Machine-learned estimates follow: all values approximate what the named method would give, and none is a calculation or measurement. Some random noise has been added.

When an extra Ta atom between lattice sites trapped by a complex of one vacancy and four Al on adjoining lattice sites in Ge (remark: all defects neutral) is treated with ML-predicted HSE06, the incremental interstitial binding energy is 2.5 eV.
For reference, the ML-predicted HSE06 complex binding energy (sum of the two neutral formation energies minus that of the neutral pair) for the Sc_Si substitutional defect adjacent to Cu substituting for Si in SiGe (F-43m) is 0.94 eV.
ML-predicted HSE06 predicts the pairing energy (isolated neutral defects minus neutral pair, positive if bound) for Ru at an interstitial site and a single Na atom replacing Si in adjacent positions in the SiGe, ordered as zinc blende (the real alloy is random) lattice to be 2.24 eV.
Question: For a single Ta interstitial immediately neighbouring a single Cr interstitial in SiGe, ordered as zinc blende (the real alloy is random) (remark: all defects neutral), what is the pairwise binding energy in ML-predicted HSE06? Answer: about 0.60 eV.
With exchange and correlation described by ML-predicted HSE06, the neutral-pair binding energy for a pair of adjacent defects in Ge comprising H at an interstitial site and interstitial Na is 0.9 eV.
In the ML-predicted HSE06 description of the complex formed when an interstitial Pt atom joins a vacant site bordered by two C in substitutional positions in silicon, the incremental binding energy (separate cluster and interstitial minus the combined complex, all neutral) is about 4.4 eV.
Density functional theory with ML-predicted HSE06 puts the interstitial binding energy (relative to the existing neutral cluster and a distant neutral interstitial, positive if bound) for the F interstitial bound to the vacancy-centred Bi3V cluster in Si (Fd-3m) at about 2.8 eV.
For a system consisting of a vacancy whose nearest neighbours include one C in silicon after capturing the Nb interstitial (remark: all defects neutral), the ML-predicted HSE06 incremental interstitial binding energy is 4.1 eV.
The interstitial trapping energy for one Li atom in an interstitial position trapped by a vacant site bordered by three N in substitutional positions in germanium (remark: all defects neutral), according to ML-predicted HSE06, is 2.32 eV.
ML-predicted HSE06 predicts the neutral complex binding energy for the W_i defect next to W at an interstitial site in Si (Fd-3m) to be about 0.9 eV.
The entry for a complex of Mn at an interstitial site and the Mn_Si substitutional defect at nearest-neighbour separation in SiGe, ordered as zinc blende (the real alloy is random) records the ML-predicted HSE06 pairing energy (isolated neutral defects minus neutral pair, positive if bound) as 2.1 eV.
